Estimated by a model fitted to DFT

diamond cubic Si (Fd-3m), Sb on the Si sublattice as a nearest neighbour of Zn occupying one Si site by ML-estimated HSE06 => reaction energy gain for Sb_Si(+1) + Zn_Si(-1) → Sb_Si–Zn_Si(0) 0.87 eV
polar orthorhombic HfO2, F substituting for O and P occupying one Hf site on neighbouring sites by estimated HSE06 => neutral binding energy 2.34 eV
α-quartz SiO2 (P3221), interstitial Na paired with one H atom in an interstitial position at nearest-neighbour distance by ML-HSE06 => binding energy (positive if they attract) (between neutral defects) 4.47 eV
bixbyite Sc2O3, first-neighbour pair formed by a single Y atom replacing Sc and W on the Sc sublattice by ML-estimated HSE06 => binding energy for all-neutral constituents 0.19 eV
rock-salt MgO, O at an interstitial site in the first coordination shell of the Ba_Mg substitutional defect by ML-estimated HSE06 => binding energy of the pair in charge state 0 0.39 eV
zinc-blende GaSb, Fe_i-H_i pair by estimated HSE06 => binding energy (positive if they attract) (Fe_i(0) + H_i(-1) → Fe_i–H_i(-1)) 0.43 eV
SiGe, ordered as zinc blende (the real alloy is random), nearest-neighbor pair of a manganese interstitial and interstitial carbon by ML-predicted HSE06 => binding energy of the neutral pair 1.88 eV
4H-SiC, Zn replacing a C atom next to a Na atom at an interstitial site by ML-HSE06 => binding energy when E_F lies at the conduction band's bottom 1.44 eV